Estimates, from a fitted model

ML-estimated formation enthalpy [eV/atom]:
LiSrN -0.60
Al$_{41}$Mo$_8$ -0.24
iodine trifluoride -1.33
Zr$_{0.3}$Hf$_{0.7}$S$_2$ -1.77
Sn$_2$Bi$_2$O$_7$ -1.66
EuNiSn$_2$ (space group Pm$\bar{3}$m, no. 221) -0.60
Co$_{3.39}$Mo$_{9.61}$ 0.00
ScP$_5$ -0.58